Estimated by a model fitted to DFT

Calculations on a defect pair of an As vacancy defect and a substitutional Sb impurity at the B site in zinc blende boron arsenide with surrogate HSE06 hybrid DFT (remark: shallow levels aren't counted) yield a (+1/0) level relative to the valence band maximum of 1.05 eV. With estimated HSE06 hybrid DFT, we obtain for a defect pair of a substitutional Cu impurity at the Ga site and a substitutional Al impurity at the Ga site in monoclinic gallium oxide (remark: shallow levels aren't counted) a (-1/-2) level relative to the valence band maximum of 2.86 eV. Calculations on a defect pair of a Fe interstitial defect and a C interstitial defect in rhombohedral lanthanum aluminate in #167 with surrogate HSE06 hybrid DFT (remark: shallow levels aren't counted) yield a (0/-1) level relative to the valence band maximum of 4.1 eV. With estimated HSE06 hybrid DFT, we obtain for a defect pair of a substitutional vanadium impurity at the Si site and a substitutional Bi impurity at the C site in 4H-silicon carbide (remark: shallow levels aren't counted) a (+2/+1) level relative to the valence band maximum of 0.8 eV. Calculations on Be on Hf's site next to Be on Hf's site in monoclinic HfO2 in P21/c with ML-predicted HSE06 hybrid DFT (remark: shallow levels aren't counted) yield a (-1/-2) level relative to the valence band maximum of 1.74 eV. Calculations on interstitial Be next to interstitial Fe in alpha-quartz SiO2 in P3221 with ML-estimated HSE06 hybrid DFT (remark: shallow levels aren't counted) yield a (+2/+1) level relative to the valence band maximum of 4.37 eV. With ML-predicted HSE06 hybrid DFT, we obtain for a defect pair of a substitutional Li impurity at the Al site and a substitutional C impurity at the Al site in sapphire (alumina) (remark: shallow levels aren't counted) a (-2/-3) level relative to the valence band maximum of 5.87 eV. Calculations on C on S's site next to interstitial F in zinc-blende ZnS in F-43m with estimated HSE06 hybrid DFT (remark: shallow levels aren't counted) yield a (+1/0) level relative to the valence band maximum of 1.04 eV. Calculations on a defect pair of a substitutional Zn impurity at the Zr site and a substitutional Mg impurity at the Si site in zirconium silicate in #141 with ML-estimated HSE06 hybrid DFT (remark: shallow levels aren't counted) yield a (+1/0) level relative to the valence band maximum of 0.52 eV. Calculations on a defect pair of a Li interstitial defect and a substitutional Mn impurity at the Zr site in ordered Hf0.5Zr0.5O2 in #7 (ordered alloy structure) with estimated HSE06 hybrid DFT (remark: shallow levels aren't counted) yield a (-2/-3) level relative to the valence band maximum of 5.48 eV. With estimated HSE06 hybrid DFT, we obtain for a defect pair of a substitutional Y impurity at the In site and a substitutional S impurity at the O site in bixbyite indium oxide (remark: shallow levels aren't counted) a (+2/0) level relative to the valence band maximum of 1.65 eV. With ML-HSE06 hybrid DFT, we obtain for a defect pair of a Ni interstitial defect and a substitutional Y impurity at the Al site in wurtzite aluminum nitride (remark: shallow levels aren't counted) a (+2/+1) level relative to the valence band maximum of 1.25 eV.